{"compound": "monoclinic La4NiIn", "space_group": "P21/m, monoclinic", "method": "ML-r2SCAN", "density of states at the Fermi level [per eV per atom]": 0.9}
{"compound": "orthorhombic La4Zn2SbAl", "space_group": "Cmm2, orthorhombic", "method": "ML-r2SCAN", "density of states at the Fermi level [per eV per atom]": 0.7}
{"compound": "orthorhombic MgRuGe2", "space_group": "Cmcm, orthorhombic", "method": "ML-r2SCAN", "density of states at the Fermi level [per eV per atom]": 0.21}
{"compound": "cubic Cu6FeSiS8", "space_group": "F-43m, cubic", "method": "ML-r2SCAN", "density of states at the Fermi level [per eV per atom]": 0.51}
{"compound": "FeMnN2Pt2", "space_group": "Pmc21", "method": "ML-r2SCAN", "density of states at the Fermi level [per eV per atom]": 0.31}
{"compound": "tetragonal Ho3Ga2", "space_group": "I4/mcm, tetragonal", "method": "ML-r2SCAN", "density of states at the Fermi level [per eV per atom]": 0.30}
{"compound": "tetragonal La5ScMn4", "space_group": "P4/mmm, tetragonal", "method": "ML-r2SCAN", "density of states at the Fermi level [per eV per atom]": 1.0}
{"compound": "monoclinic Sr3PtIn3", "space_group": "C2/m, monoclinic", "method": "ML-r2SCAN", "density of states at the Fermi level [per eV per atom]": 0.58}
{"compound": "tetragonal Ba2AgIn", "space_group": "P4/mmm, tetragonal", "method": "ML-r2SCAN", "density of states at the Fermi level [per eV per atom]": 0.69}
{"compound": "Ba2CeYNi4Sb4", "space_group": "Pc", "method": "ML-r2SCAN+rVV10", "density of states at the Fermi level [per eV per atom]": 0.49}
{"compound": "Zr3Pt2Cu", "space_group": "Cmmm", "method": "ML-r2SCAN", "density of states at the Fermi level [per eV per atom]": 0.8}
{"compound": "orthorhombic TmPt2Bi", "space_group": "Pnma, orthorhombic", "method": "ML-r2SCAN", "density of states at the Fermi level [per eV per atom]": 0.35}
{"compound": "FePtCu2", "space_group": "Pmm2", "method": "ML-r2SCAN", "density of states at the Fermi level [per eV per atom]": 0.46}
{"compound": "orthorhombic Y4SbSe2", "space_group": "Cmcm, orthorhombic", "method": "ML-r2SCAN", "density of states at the Fermi level [per eV per atom]": 0.51}
{"compound": "Mo2P", "space_group": "P-62m", "method": "ML-r2SCAN", "density of states at the Fermi level [per eV per atom]": 0.8}
{"compound": "monoclinic Pt3MgGe4", "space_group": "Pm, monoclinic", "method": "ML-r2SCAN", "density of states at the Fermi level [per eV per atom]": 0.25}